ML-r2SCAN+rVV10 predicts that NiC2N2H4S4 (P21/c, No. 14) has an electron band mass of 2.9 m0.

ML-r2SCAN+rVV10 gives amorphous Si61N30C9 at 2.537 g/cm³ (remark: a learned potential made the glass) a Young's modulus (Y) of 171 GPa.

ML-r2SCAN predicts that Nd5Al3Ti3O18(1 1 1) (C2/m, No. 12) has a surface energy γ of 1.49 J/m2.

ML-HSE06 predicts that a-Si0.56Ta0.44O1.873N0.231 (remark: a learned potential made the glass) has an estimated bandgap with tail states of 3.98 eV.

ML-r2SCAN gives Ba3Al10GeO20(0 1 0) (C2/m, No. 12) a surface energy γ of 1.69 J/m2.

ML-HSE06 with spin–orbit coupling predicts that the interface of AlSb with Hg0.1875Zn0.8125Se0.0625Te0.9375, pseudomorphic on GaSb(110) (remark: this method failed a lab check) has a conduction band lineup (second layer measured from the first layer) of -0.34 eV.

ML-r2SCAN predicts that Sr18NiTi8O36 (Fmmm, No. 69) has a formation energy per atom of -3.21 eV atom⁻¹.

ML-r2SCAN predicts that Hf6MoSb2 (P-62m) has a formation energy per atom of -0.37 eV atom⁻¹.

ML-r2SCAN+U gives ZnCuTiO4 (P4122, No. 91) a hole effective mass m_p* of 7.0 m0.

ML-HSE06 predicts that Na3BeAlSn2O8(1 1 2) (P21212, No. 18) (from the bulk band edges) has a VBM depth below vacuum of 7.02 eV.

ML-r2SCAN gives NaCoH4 (P4/mmm, No. 123) a G-modulus of 39.8 GPa.

ML-r2SCAN+U gives K2V3O8 (P-1, No. 2) a formation energy per atom of -2.42 eV atom⁻¹.

ML-r2SCAN+rVV10 gives C2/c Cu6Sn5(001) on F-43m ZnSe(100) (remark: this method failed a lab check) a W_sep of 0.95 J/m2.

ML-r2SCAN predicts that Ni5Al3Ge2 (I4, No. 79) has a B_0 of 161 GPa.

ML-DD-RSH-CAM gives an oxygen vacancy in ScAlTeO6 (P-31c, No. 163) (remark: further charges may be stable) a charge-state transition level (+1/0) referenced to the VBM of 3.40 eV.

ML-r2SCAN+rVV10 gives Li2HgS2 (C2/m, No. 12) a r2SCAN-BTE orientationally averaged lattice thermal conductivity at room temperature in the isotopically pure limit of 3.09 W m-1 K-1.

ML-r2SCAN gives Mg2Zr5Ga3Sn6Pt2 (C2/m) a B_0 of 104 GPa.

ML-r2SCAN gives FeRhSi (P4/nmm, No. 129) a Drude plasma energy ħΩ_p of 3.23 eV.

ML-r2SCAN+rVV10 predicts that two-layer Ta2S (remark: this method failed a lab check) has a work of separation W_sep of 0.622 J/m2.

ML-r2SCAN+rVV10 predicts that CsSb3Se3S3 (P42/nmc, No. 137) (remark: without LO-TO splitting) has a highest-frequency Γ mode without LO–TO splitting of 343 cm⁻¹.

ML-r2SCAN predicts that calcium in aluminum at 500 K has a Gibbs energy of GB segregation of -1.11 eV.

ML-r2SCAN gives CaIrAs2 (Cmcm) a formation energy per atom of -0.75 eV atom⁻¹.

ML-r2SCAN gives Ba3Mg5Ag3As3Pt7 (P-3m1, No. 164) a G-modulus of 29.7 GPa.

ML-r2SCAN predicts that TiNi12Lu3 (C2/m, No. 12) has a B_0 of 166 GPa.

ML-r2SCAN predicts that amorphous 53Al2O3·29Ga2O3·18Sc2O3 (remark: a learned potential made the glass) has a static relative permittivity of 11.1.

ML-HSE06 with spin–orbit coupling predicts that the interface of In0.8125Al0.1875As0.875Sb0.125 with AlAs1−xSbx (x = 0.8125), pseudomorphic on GaSb(001) (remark: this method failed a lab check) has a conduction band lineup (second layer measured from the first layer) of 1.07 eV.

ML-r2SCAN predicts that CuMg2(1 1 1) (Fd-3m, No. 227) has a surface energy γ of 1.03 J/m2.

ML-r2SCAN+rVV10 gives La4C3 (I-43d) (temperature: 300) a r2SCAN-BTE orientationally averaged lattice thermal conductivity at room temperature in the isotopically pure limit of 2.02 W m-1 K-1.

ML-r2SCAN gives a-SiO1.742N0.172 (remark: a learned potential made the glass) a static relative permittivity of 4.16.

ML-r2SCAN gives a film of crystalline Ti3ScN4 on HfO2 (remark: a learned potential made the glass; this method failed a lab check) a WF_eff of 3.66 eV.

ML-HSE06 gives CuReO4 (I-4) a high-frequency dielectric constant of 2.99.

ML-r2SCAN gives BeFe2Co(11-26) (R-3m, No. 166) a workfunction of 4.31 eV.